{"formula": "CoO2Rb2", "sg": "Ibam", "case": "T/K = 300", "xc": "ML-r²SCAN+rVV10", "c-axis lattice thermal conductivity [W/m·K]": 2.15}